{"compound": "Y2O2S", "space_group": "No. 164", "method": "ML-r²SCAN", "band gap pressure coefficient [meV/GPa]": 19}
{"compound": "VLuO3", "space_group": "No. 148", "method": "ML-r2SCAN+U", "band gap pressure coefficient [meV/GPa]": -7}
{"compound": "Mn3MgSe4", "space_group": "No. 115", "method": "ML-r2SCAN+rVV10", "band gap pressure coefficient [meV/GPa]": -36}
{"compound": "CaTi(BO3)2", "space_group": "R-3", "method": "ML-r2SCAN+U", "band gap pressure coefficient [meV/GPa]": 20}